Estimated by a model fitted to DFT

| crystal | theory | remark | result |
|---|---|---|---|
| LaRh₂(111)/PdSb₂(111) interface | surrogate r²SCAN+rVV10 | - | work per unit area to separate the interface into two free surfaces 2.85 J/m2 |
| Os(0001) coating on TiC(110) | surrogate r²SCAN+rVV10 | this method has passed no lab check, and failed one on pairs that react | reversible work per unit area to separate the interface into two free surfaces 5.41 J/m2 |
| Fm-3m Al(110) on P-3m1 Er2O2Se(0001) | surrogate r²SCAN+rVV10 | this method failed a lab check: work of separation | work per unit area to separate the interface into two free surfaces 1.33 J/m2 |
| NbP(103)/TaO₂(110) interface | surrogate r²SCAN+rVV10 | - | work per unit area to separate the interface into two free surfaces 1.29 J/m2 |
| Ca₃WO₆(10-1)/GaBO₃(10-11) interface | surrogate r²SCAN+rVV10 | - | work per unit area to separate the interface into two free surfaces 1.4 J/m2 |
| Ca(111) coating on LaPO₄(010) | surrogate r²SCAN+rVV10 | this method failed a lab check: a work of adhesion's change between two substrates | reversible work per unit area to separate the interface into two free surfaces 0.79 J/m2 |
| MnO₂(100)/CuInSe₂(101) interface | surrogate r²SCAN+rVV10 | - | work per unit area to separate the interface into two free surfaces 0.8 J/m2 |
| PtTe₂(0001)/Ti₈C₅(0001) interface | surrogate r²SCAN+rVV10 | - | work per unit area to separate the interface into two free surfaces 2.63 J/m2 |
| Pm-3m YPt3(100) on Pm-3m SrTl(100) | surrogate r²SCAN+rVV10 | - | work per unit area to separate the interface into two free surfaces 3.25 J/m2 |
| Tb₂O₂Te(101)/BaZnO₂(10-10) interface | surrogate r²SCAN+rVV10 | - | work per unit area to separate the interface into two free surfaces 1.71 J/m2 |
| TlBr(110)/IrF₃(01-12) interface | surrogate r²SCAN+rVV10 | - | work per unit area to separate the interface into two free surfaces 1.16 J/m2 |
| Pm-3m PrMg(100) on R-3m PtCoO2(01-12) | surrogate r²SCAN+rVV10 | - | work per unit area to separate the interface into two free surfaces 3.57 J/m2 |